Surrogate-model predictions for materials that may not exist (not first-principles results)

Compound, Space group, Functional, Longitudinal wave velocity [km/s]
TaSn2, P6222, ML-DFT-r2SCAN, 4.50
WTc2, "P63/mmc, hexagonal", ML-DFT-r2SCAN, 5.67
Zr2Ni3AgSc4, "P-4m2, tetragonal", ML-DFT-r2SCAN, 4.98
Ba2InNbO6, R-3m, ML-DFT-r2SCAN, 5.80
Sn2BiAs, "I-42d, tetragonal", ML-r2SCAN+rVV10, 3.16
ScPd2Al, Fm-3m, ML-DFT-r2SCAN, 5.23
RaSc2BiPt3O10, "P4mm, tetragonal", ML-r2SCAN+rVV10, 4.96
Ca6InI10, "P-1, triclinic", ML-r2SCAN+rVV10, 2.78
Sr5Mn3O12F, "P63/m, hexagonal", ML-r2SCAN+U, 5.30
Li2GaAlO4, "P-1, triclinic", ML-DFT-r2SCAN, 7.03
Pd2Mg3Ir4, "C2/m, monoclinic", ML-DFT-r2SCAN, 4.69
dititanium carbide, "P-3m1, trigonal", ML-DFT-r2SCAN, 7.13
Ti4CoIr, "Aem2, orthorhombic", ML-DFT-r2SCAN, 5.52
SrBaY2In4, "P63/mmc, hexagonal", ML-DFT-r2SCAN, 3.49
ordered MgSe0.6S0.4, "I4/mmm, tetragonal", ML-r2SCAN+rVV10, 6.16
Dy4Tm7Mo7Se3O14, "C2, monoclinic", ML-DFT-r2SCAN, 5.01
ZnRu2O8, "P1, triclinic", ML-r2SCAN+rVV10, 2.80
AgRh2Te4, "C2/m, monoclinic", ML-r2SCAN+rVV10, 3.45
MnOCl, C2/m, ML-DFT-r2SCAN, 4.72
Sr3Sn4Bi, "I4/mcm, tetragonal", ML-DFT-r2SCAN, 3.18
Na2C2O5, "P1, triclinic", ML-DFT-r2SCAN, 5.26
Y3NiPd2AlSn2, "Amm2, orthorhombic", ML-DFT-r2SCAN, 4.73
Zr3PdZn2, "P42/n, tetragonal", ML-DFT-r2SCAN, 4.69
(S8)3(AsI3), "R3m, rhombohedral", ML-r2SCAN+rVV10, 2.75